Calculated results with some random noise added

{"formula": "HfO2 (hafnium(IV) oxide)", "sg": "Pca21", "case": "defect pair of a magnesium dopant on a hafnium site and a hydrogen interstitial defect", "xc": "approximate HSE06", "remark": "the host may rearrange around Mg_Hf–H_i(+1)", "transition level above valence band (+1/-1) [eV]": 1.21}
{"formula": "bixbyite In2O3", "sg": "Ia-3", "case": "C on O's site next to interstitial H", "xc": "approximate HSE06", "remark": "the host may rearrange around C_O–H_i(+3)", "transition level above valence band (+3/+1) [eV]": 2.16}
{"formula": "w-aluminium nitride", "case": "defect pair of a hydrogen interstitial defect and the nitrogen self-interstitial", "xc": "approximate HSE06", "transition level above valence band (+2/+1) [eV]": 0.85}
{"formula": "hexagonal lanthanum sesquioxide", "sg": "P-3m1", "case": "defect pair of an oxygen-site vacancy and a hydrogen interstitial defect", "xc": "approximate HSE06", "remark": "the atom fills the vacancy", "transition level above valence band (+3/+1) [eV]": 2.3}
{"formula": "2H-MoS2", "sg": "P63/mmc", "case": "O on S's site next to Re on Mo's site", "xc": "approximate HSE06", "transition level above valence band (+1/0) [eV]": 0.96}
{"formula": "Si2N2O (disilicon dinitride oxide)", "sg": "Cmc21", "case": "defect pair of a boron dopant on a silicon site and a boron dopant on a silicon site", "xc": "approximate HSE06", "remark": "the host may rearrange around B_Si–B_Si(0)", "transition level above valence band (0/-1) [eV]": 1.52}
{"formula": "periclase (magnesium monoxide)", "case": "defect pair of a fluorine dopant on an oxygen site and a titanium dopant on a magnesium site", "xc": "approximate HSE06", "transition level above valence band (+3/+2) [eV]": 2.42}
{"formula": "C-type yttrium sesquioxide", "case": "defect pair of an oxygen-site vacancy and an oxygen-site vacancy", "xc": "approximate HSE06", "transition level above valence band (+3/+2) [eV]": 3.03}
{"formula": "monoclinic zirconium(IV) oxide", "sg": "P21/c", "case": "defect pair of a fluorine dopant on an oxygen site and a titanium dopant on a zirconium site", "xc": "approximate HSE06", "transition level above valence band (+1/0) [eV]": 3.9}
{"formula": "rutile tin(IV) oxide", "sg": "P42/mnm", "case": "defect pair of a nitrogen dopant on an oxygen site and a tantalum dopant on a tin site", "xc": "approximate HSE06", "remark": "N_O–Ta_Sn(+6) may not be converged; the host may rearrange around N_O–Ta_Sn(+6)", "transition level above valence band (+6/+1) [eV]": 0.93}
{"formula": "wurtzite zinc monoxide", "case": "defect pair of a silver dopant on a zinc site and a lithium interstitial defect", "xc": "approximate HSE06", "transition level above valence band (+1/0) [eV]": 0.83}
{"formula": "c-elemental silicon", "case": "defect pair of a gold substitutional and a sodium interstitial defect", "xc": "approximate HSE06", "remark": "at or just beyond a band edge in HSE06", "transition level above valence band (+2/+1) [eV]": 0.22}
{"formula": "wurtzite gallium mononitride", "case": "defect pair of a cadmium dopant on a gallium site and the gallium self-interstitial", "xc": "approximate HSE06", "transition level above valence band (+2/0) [eV]": 2.68}
{"formula": "diamond (carbon)", "case": "defect pair of a beryllium substitutional and a germanium substitutional", "xc": "approximate HSE06", "transition level above valence band (0/-1) [eV]": 3.79}
{"formula": "tungstenite (tungsten(IV) sulfide)", "sg": "P63/mmc", "case": "defect pair of a chlorine dopant on a sulfur site and a tungsten-site vacancy", "xc": "approximate HSE06", "transition level above valence band (-1/-2) [eV]": 1.09}
{"formula": "hexagonal boron nitride", "case": "defect pair of a carbon dopant on a boron site and an oxygen dopant on a nitrogen site", "xc": "approximate HSE06", "transition level above valence band (-1/-2) [eV]": 5.61}
{"formula": "α-quartz germanium(IV) oxide", "case": "oxygen-site vacancy", "xc": "approximate HSE06", "remark": "at or just beyond a band edge in HSE06", "transition level above valence band (0/-1) [eV]": 5.45}